These calculated values have been blurred a little, so none is exact

Compound & Space group & Case & Functional & Remark & Result \\
\hline
bixbyite In2O3 & - & substitutional Zn on the In site as a nearest neighbour of the Zn_In substitutional defect & approximate HSE06 & - & charge-neutral pair binding energy 2.03 eV \\
alpha-quartz SiO2 & P3221 & complex of C occupying one O site and the Ga-on-Si substitution at nearest-neighbour separation & approximate HSE06 & C_O–Ga_Si can rearrange into a lower defect & neutral binding energy 2.75 eV \\
monoclinic HfO2 & - & Mg atom occupying a Hf site paired with a missing O atom & approximate HSE06 & the host may rearrange around Mg_Hf–v_O(+2) & binding energy (attraction positive) for Mg_Hf(0) + v_O(+2) → Mg_Hf–v_O(+2) 1.05 eV \\
diamond cubic Si & - & C on Si's site next to interstitial N & approximate HSE06 & - & energy released by the reaction C_Si(0) + N_i(-1) → C_Si–N_i(-1) 0.5 eV \\
zinc-blende GaAs & - & S on As's site next to S on As's site & approximate HSE06 & - & binding energy associated with S_As(+1) + S_As(+1) → S_As–S_As(+2) -0.58 eV \\
alpha-Al2O3 & - & Si_Al substitution beside La replacing an Al atom & approximate HSE06 & - & reaction energy gain for La_Al(0) + Si_Al(-1) → La_Al–Si_Al(-1) 0.46 eV \\
cubic Y2O3 & Ia-3 & single Ca atom replacing Y with one Hf atom in place of a host Y atom as its nearest neighbour & approximate HSE06 & - & stabilization energy of the pair in Ca_Y(-1) + Hf_Y(0) → Ca_Y–Hf_Y(-1) -0.13 eV \\
4H-SiC & P63mc & first-neighbour pair formed by substitutional O on the C site and N on the C sublattice & approximate HSE06 & - & binding energy of the pair in charge state +2 -0.44 eV \\
Cu2O & Pn-3m & interstitial H next to interstitial H & approximate HSE06 & - & energy lowering upon pairing, H_i(0) + H_i(+1) → H_i–H_i(+1) 1.05 eV \\
monoclinic Ga2O3 & - & complex of the Mg_Ga substitutional defect and substitutional Mg on the Ga site at nearest-neighbour separation & approximate HSE06 & - & binding energy, neutral complex from neutral partners -0.29 eV \\
HfZrO4 & Pc & H_i defect and Ga on the Hf sublattice on neighbouring sites, an ordered alloy & approximate HSE06 & - & binding energy (attraction positive) for Ga_Hf(-1) + H_i(-1) → Ga_Hf–H_i(-2) -0.04 eV \\
wurtzite GaN & P63mc & germanium in place of one gallium atom paired with a vacant nitrogen site & approximate HSE06 & - & reaction energy gain for Ge_Ga(+1) + v_N(0) → Ge_Ga–v_N(+1) 0.77 eV \\